Estimated by a model fitted to DFT

At the surrogate HSE06 level, the Be_Si-Sb_Si complex in SiGe, ordered as zinc blende (the real alloy is random) shows a binding energy, neutral complex from neutral partners of 1.71 eV. According to surrogate HSE06, the C_i defect next to Ga at a site normally held by Ge in rutile GeO2 (remark: shallow levels aren't counted) has a ε(+1/0) − E_V of 2.57 eV. According to surrogate HSE06, the Te_O-Co_i complex in monoclinic Ga2O3 has an energy gain upon Te_O(+4) + Co_i(+2) → Te_O–Co_i(+6) of -1.83 eV. At the ML-estimated HSE06 level, a complex of substitutional Se on the Si sublattice and a Fe atom at an interstitial site in Si-I shows a binding energy (attraction positive) for Se_Si(+1) + Fe_i(+1) → Se_Si–Fe_i(+2) of 0.16 eV. According to ML-r2SCAN, Si substituting C and migrating via a C vacancy carrying total charge 0 in diamond has a migration barrier of 7.7 eV. According to ML-HSE06, a nearest-neighbor pair of interstitial K and substitutional O on the N sublattice in alpha-GaN (remark: shallow levels aren't counted) has a +2/0 thermodynamic level (from VBM) of 3.04 eV. According to estimated HSE06, the first-neighbour pair formed by one Cl atom in place of a host Se atom and one Te atom in place of a host Se atom in bulk 2H-WSe2 (remark: shallow levels aren't counted) has a (+1/0) level measured from the valence band maximum of 1.29 eV. At the ML-estimated HSE06 level, Br on O's site next to Mg on Ga's site in InGaZnO4 in P2/m (an ordered alloy) shows a binding energy (positive if they attract) (Br_O(+3) + Mg_Ga(0) → Br_O–Mg_Ga(+3)) of 1.32 eV. According to ML-HSE06, P substituting for Hf next to a Sr_Hf substitution in m-HfO2 (remark: shallow levels aren't counted) has a transition level above valence band (+1/-1) of 1.26 eV. According to surrogate HSE06, Nb at a site normally held by Zr in the first coordination shell of one Cr atom in an interstitial position in monoclinic ZrO2 (remark: shallow levels aren't counted) has a location of ε(+4/+3) above the valence band edge of 1.67 eV. At the ML-predicted HSE06 level, Te on Si's site next to a vacancy of Si in 4H-SiC shows an energy lowering upon pairing, Te_Si(+1) + v_Si(-1) → Te_Si–v_Si(0) of 2.47 eV. At the ML-estimated HSE06 level, the Ca_Al-O_i complex in α-Al2O3 (remark: shallow levels aren't counted) shows a position of the +1/0 level above the VBM of 0.91 eV. At the surrogate HSE06 level, a nearest-neighbor pair of an extra, interstitial H atom and Ga substituting for Hf in hafnon, HfSiO4 shows an energy gain upon Ga_Hf(-3) + H_i(-1) → Ga_Hf–H_i(-4) of -0.76 eV. At the ML-predicted HSE06 level, one Cl atom in an interstitial position adjacent to the B-on-Mg substitution in rock-salt MgO (remark: shallow levels aren't counted) shows a 0/-2 level relative to the VBM of 6.32 eV. According to ML-predicted HSE06, interstitial Li paired with the Al_Si substitutional defect at nearest-neighbour distance in quartz (SiO2) in P3221 has a binding energy of the pair in charge state -2 of -0.27 eV. According to ML-estimated r2SCAN, interstitial nickel diffusion in SrTiO3 in I4/mcm (tetragonal, charge 0) has a migration barrier of 1.27 eV.